KLiS (P4/nmm, #129), Mg substituting for Li (MgLi)
functional: ML-HSE06
remark: further charges may be stable
(0/+) level relative to the valence band maximum: 4.06 eV

VZn3/β-Ga2O3 (100) metal-semiconductor junction
functional: ML-r2SCAN with HSE06 band edges
remark: this method failed a lab check
Schottky barrier to the conduction band: 0.46 eV

Na4SnSe4 (P-42_1c, #114)
functional: ML-PBEsol
electronic part of the relative permittivity (ε_el): 4.79

amorphous Zr85Co15 oxide
functional: ML-r2SCAN+rVV10
remark: a learned potential made the glass
E: 136 GPa

a-La0.55Al0.28Hf0.17O1.585
functional: ML-r²SCAN
remark: a learned potential made the glass
static relative permittivity: 20.1

TaS2 on InP(001)
functional: ML-r2SCAN with HSE06 band edges
remark: this method failed a lab check
Schottky barrier to the conduction band: 0.36 eV

Sn (100) on top of ZrSiO4 (101)
functional: ML-r2SCAN+rVV10 with HSE06 band edges
Schottky barrier to the conduction band: 2.75 eV

Zr2TiPt9 (P4/mmm, #123)
functional: ML-r²SCAN
free-carrier plasma frequency: 1.99 eV

TiPtGe (110) grown on SnO2 (100), fit 2
functional: ML-r2SCAN+rVV10
remark: this method failed a lab check
work of separation: 2.83 J m⁻²

RuFeSi (F-43m, #216)
functional: ML-r2SCAN+rVV10
bulk modulus B_0: 203 GPa

Zr3Pt4Sb4 (I-42m, #121)
functional: ML-HSE06
predicted VBM–CBM gap: 1.42 eV

BaPtAs2 (P2/m), Pt and As on each other's sites, charge: 0
functional: ML-r²SCAN
formation energy of a close antisite pair: 1.74 eV